Approximate values from a learned model (not first-principles results)

monoclinic Mn3O2(BO3) in P2/m, monoclinic by ML-r2SCAN+U+rVV10 => effective mass of a hole (m*_h) 3.6 mₑ